compound & symmetry & case & theory & remark & result \\
\hline
Mo(110) on ZrSi(111) (FeB structure) & - & - & ML-r2SCAN+rVV10 & this method failed a lab check & work of separation 4.05 J/m2 \\
(102) LiGaSi$_2$N$_4$ surface & I$\bar{4}$2m & - & ML-r2SCAN & - & VBM depth below vacuum 5.34 eV \\
ordered Cd$_{0.25}$Zn$_{0.75}$S & P3m1 & at 300 K & ML-r2SCAN & - & lattice contribution to thermal conductivity in the isotopically pure limit 12.3 W/(m·K) \\
Cs$_3$Bi$_2$Br$_9$ & P$\bar{3}$m1 & point defect N$_{Bi}$, in the growth that favours it most & ML-r2SCAN+rVV10 with HSE06 band edges & further charges may be stable & E$_{form}$ (E$_F$ at midgap) 3.64 eV \\
DyNb$_2$P$_2$ & P$\bar{3}$m1 & - & ML-r2SCAN & - & Drude plasma energy ħΩ_p 3.89 eV \\
Rb$_5$Sn$_3$Te$_4$As$_4$ & C2/m & - & ML-r2SCAN+rVV10 & - & formation energy per atom -0.63 eV/atom \\
a-Hf$_{0.75}$Ta$_{0.13}$La$_{0.12}$O$_2$ & - & - & ML-r2SCAN+rVV10 & a learned potential made the glass & Young's modulus (Y) 132 GPa \\
Pt$_3$Mg$_3$RhCuAl & P$\bar{6}$ & - & ML-r2SCAN & - & formation energy per atom -0.73 eV/atom \\